ML estimates for known or invented materials (not first-principles results)

amorphous Al95Mg5 oxide by ML-DFT (r2SCAN) (remark: a learned potential made the glass) => ΔEf -3.10 eV atom⁻¹
W host with Tl solute at T = 550 K by ML-DFT (r2SCAN) => free energy of grain boundary segregation -1.90 eV
trigonal Cd4V2O9 (P-3c1) by ML-DFT (r2SCAN) => bulk elastic modulus 144 GPa
KNbO3–Na0.5Ag0.5SbO3 heterointerface (substrate: SrTiO3(001)) by an ML model of a dielectric-dependent hybrid with spin–orbit coupling (remark: this method failed a lab check) => conduction band lineup (Na0.5Ag0.5SbO3 measured from KNbO3) -0.90 eV